Estimated by a model fitted to DFT

We ran estimated HSE06 on a fluorine–niobium defect pair (FC–NbSi) in 4H-SiC and found that its Eb (Fermi energy at the conduction band edge, positive = bound) is 2.2 eV. We ran ML-HSE06 on a phosphorus–copper defect pair (P_O–Cu_i) in α-quartz SiO2 (remark: shallow levels aren't counted) and found that its charge-state transition level (3+/2+) referenced to the VBM is 0.73 eV.